compound & space group & functional & result \\
\hline
triclinic C16H12NiO12 & P-1 & ML-r2SCAN+rVV10 & hole mass 7.0 m_e \\
monoclinic GdAsO4 (gadolinium(III) arsenate) & C2 & ML-r2SCAN & hole mass 3.9 m_e \\
tetragonal FeIn2Se4 (iron diindium tetraselenide) & I-42m & ML-r2SCAN+rVV10 & hole mass 4.6 m_e \\
triclinic Bi2KLiO12Ti4 & P1 & ML-r2SCAN & hole mass 4.7 m_e \\
monoclinic GaHgS4Zn2 & P2_1 & ML-r2SCAN & hole mass 1.37 m_e \\
monoclinic C13H16O3Si & Cc & ML-r2SCAN+rVV10 & hole mass 12.0 m_e \\
rhombohedral K3S8Sc3Zr & R-3m & ML-r2SCAN & hole mass 0.74 m_e \\
tetragonal Ge6Hf3O16S8Zr3 & P4mm & ML-r2SCAN & hole mass 1.06 m_e \\
BaRuTeO6 & P312 & ML-r2SCAN & hole mass 3.8 m_e \\
monoclinic Hf9O24PbSi2 & C2/m & ML-r2SCAN, averaged at 300 K, over all directions & mean hole mass 4.4 mₑ \\
tetragonal AgGa2LiTe4 & I-4 & ML-r2SCAN+rVV10 & hole mass 0.56 m_e \\
monoclinic CrO6Rh3 & P2_1/c & ML-r2SCAN+U & hole mass 3.8 m_e \\
tetragonal AcBiO2Se & I4mm & ML-r2SCAN & hole mass 0.90 m_e \\
trigonal Br6KSTl & P312 & ML-r2SCAN+rVV10 & hole mass 4.7 m_e \\
monoclinic C8H10N2O2 & P2_1 & ML-r2SCAN+rVV10 & hole mass 5.7 m_e \\
tetragonal CdGe2MnP4 & I-4 & ML-HSE06 with spin-orbit coupling where it matters, averaged at 300 K, over all directions & mean hole mass in HSE06 0.73 mₑ \\
GeP & Cmc21 & ML-r2SCAN+rVV10 & hole mass 0.47 m_e \\
monoclinic Gd4InMn3O10 & Pm & ML-r2SCAN+U & hole mass 2.63 m_e \\
Ba2Y2Cr2O11 & P-1 & ML-r2SCAN & hole mass 6.7 m_e \\
tetragonal Br2O4Sb2SeU & I4/mmm & ML-r2SCAN & hole mass 0.69 m_e \\
rhombohedral La16O48ReTi11 & R-3 & ML-r2SCAN+rVV10 & hole mass 14.9 m_e \\
triclinic CrHf14O32Zr & P1 & ML-r2SCAN+rVV10 & hole mass 10.4 m_e \\
monoclinic Cd9Fe3O28Rh3V4 & Cm & ML-r2SCAN+U & hole mass 5.4 m_e \\
monoclinic As7Mg16N24Tc & Pm & ML-r2SCAN & hole mass 6.3 m_e \\
C3H10Cl3NSn & P21 & ML-r2SCAN+rVV10 & hole mass 1.26 m_e \\
monoclinic Al2Ni5O8 & C2/m & ML-r2SCAN+U & hole mass 2.52 m_e \\
Na3AuSe2 & I4132 & ML-r2SCAN & hole mass 2.12 m_e \\
hexagonal Er3GeS7V & P6_3 & ML-r2SCAN & hole mass 1.75 m_e \\
LiScPtSi & F-43m & ML-r2SCAN & hole mass 0.41 m_e \\
monoclinic Gd2KO6Ta & C2/m & ML-r2SCAN & hole mass 3.7 m_e \\
trigonal F9Hg2Na3Ni & P-3m1 & ML-r2SCAN+U & hole mass 3.06 m_e \\
triclinic C15H12N4O4 & P-1 & ML-r2SCAN+rVV10 & hole mass 8.7 m_e \\